These calculated values have been blurred a little, so none is exact.

For indium replacing germanium or silicon at the interface between the Ge layer and the Si0.25Ge0.75(001) substrate (1.59×10¹⁴ atoms/cm²) (remark: the alloy is an ordered stand-in), the approximate r2SCAN interface segregation energy E_seg with respect to bulk Ge is -0.05 eV.
Next is boron substituted for gallium or indium at the interface between In0.5Ga0.5P and the GaAs(001) substrate (0.78×10¹⁴ atoms/cm²), where approximate r2SCAN puts the segregation energy from bulk In0.5Ga0.5P at about -0.06 eV.
In approximate HSE06, the interface segregation energy E_seg with respect to bulk Ge associated with H_i at the Ge/Si(001) heterointerface (1.69×10¹⁴ atoms/cm²) is about -0.25 eV.
Here the interface segregation energy E_seg with respect to bulk Ge for Sb in place of Ge or Si at the interface of Ge on Si(111) (1.95×10¹⁴ per cm²) is given by approximate r2SCAN as about -0.19 eV.
In approximate HSE06, the segregation energy from bulk GaP associated with the GaP/Si(001) heterojunction with F incorporated interstitially at the interface (1.69×10¹⁴ atoms/cm²) is about -0.62 eV.
Based on approximate r2SCAN, the segregation energy from bulk GaAs for the AlAs/GaAs(001) heterostructure with an interfacial As atom replaced by P (0.78×10¹⁴ atoms/cm²) is estimated at -0.14 eV.
The predicted segregation energy from bulk GaAs for F_i at the Al0.25Ga0.75As/GaAs(001) heterointerface (1.56×10¹⁴ atoms/cm²), using approximate HSE06, is -0.60 eV.
Approximate r2SCAN | the GaAs/Ge(001) heterojunction with Li incorporated interstitially at the interface (1.55×10¹⁴ atoms/cm²) | segregation energy from bulk GaAs | about -0.4 eV
In the case of N in place of P at the interface of In0.5Al0.5P on In0.5Ga0.5P(001) (1.55×10¹⁴ per cm²), the segregation energy from bulk In0.5Ga0.5P from approximate r2SCAN is about -0.6 eV.
Density functional theory with approximate HSE06 puts the interface segregation energy E_seg with respect to bulk Si for the Si0.5Ge0.5/Si(111) heterojunction with H incorporated interstitially at the interface (1.95×10¹⁴ atoms/cm²) (remark: the alloy is an ordered stand-in) at about -0.06 eV.
